Calculated results with some random noise added

crystal & symmetry & case & theory & remark & result \\
\hline
ferroelectric orthorhombic HfO$_2$ & - & Ti–Sc complex (Ti$_{\mathrm{Hf}}$–Sc$_{\mathrm{Hf}}$) & approximate HSE06 hybrid DFT & - & trap level E$_t$ − E$_v$ (2−/1−) 3.97 eV \\
α-quartz SiO$_2$ & - & N–Ga complex (N$_{\mathrm{O}}$–Ga$_{\mathrm{Si}}$) & approximate HSE06 hybrid DFT & - & binding energy of the complex (energy released on pairing) for neutral pair from neutral constituents 1.89 eV \\
4H-SiC & P6$_3$mc & Co interstitial migration, q = +1, unpaired electrons: 2 & approximate HSE06 hybrid DFT & - & migration energy in the (0 0 1) plane 1.53 eV \\
rutile (TiO$_2$) & - & H–Al complex (H$_{\mathrm{i}}$–Al$_{\mathrm{Ti}}$) & approximate HSE06 hybrid DFT & sensitive to the host's soft mode & trap level E$_t$ − E$_v$ (0/1+) 0.28 eV \\
wurtzite GaN & P63mc & As on N's site next to interstitial F & approximate HSE06 hybrid DFT & As_N–F_i can rearrange into a lower defect; the host may rearrange around As_N–F_i(+3); F_i can rearrange into a lower defect & binding energy of the complex (energy released on pairing) for As$_{\mathrm{N}}^{1+}$ + F$_{\mathrm{i}}^{1+}$ + h⁺ ⇌ (As$_{\mathrm{N}}$–F$_{\mathrm{i}}$)$^{3+}$ 2.5 eV \\